Values estimated by a neural network for materials that may not exist (not simulated directly)

Sr6Zn2HgO9 (No. 149)
functional: ML-DFT (r2SCAN)
bulk modulus B: 93 GPa

BaGa3GePt3 (Cmm2)
functional: ML-DFT (r2SCAN)
ΔEf: -0.7 eV per atom

ordered Na0.5Li0.5Ca3SbO6 (No. 8)
functional: ML-DFT (r2SCAN)
ion-clamped dielectric constant: 3.3

Fr2HgO2 (P42/mnm)
functional: ML-DFT (r2SCAN)
mh*: 3.2 m0